K2S3 (100)/AgInSe2 (110) by ML-r2SCAN+rVV10 (remark: this method failed a lab check) → interfacial work of separation 0.55 J/m²
R-3m NaRhO2(0001) on Fd-3m Si(100) by ML-r2SCAN+rVV10 (remark: this method failed a lab check) → interfacial work of separation 1.00 J/m²
BAs (110)/AlGa3N4 (010) [wurtzite (11-20)] by ML-r2SCAN+rVV10 (remark: this method failed a lab check) → interfacial work of separation 1.64 J/m²
LaNbO4 (110)/ScTaO4 (010) by ML-r2SCAN+rVV10 (remark: this method failed a lab check) → interfacial work of separation 1.27 J/m²
CaNb2O6 (100)/SrNb2O6 (010) by ML-r2SCAN+rVV10 (remark: this method failed a lab check) → interfacial work of separation 1.31 J/m²
I41md NbP(001) on I41/amd BaCu2O2(001), fit 2 by ML-r2SCAN+rVV10 (remark: this method failed a lab check) → interfacial work of separation 2.55 J/m²
P63/mmc Ti3Al(0001) on Pm-3m LaPd3(111), fit 2 by ML-r2SCAN+rVV10 (remark: this method failed a lab check) → interfacial work of separation 3.47 J/m²
SrHfO3 (010)/Sb2AsS2 (20-1) by ML-r2SCAN+rVV10 (remark: this method failed a lab check) → interfacial work of separation 0.70 J/m²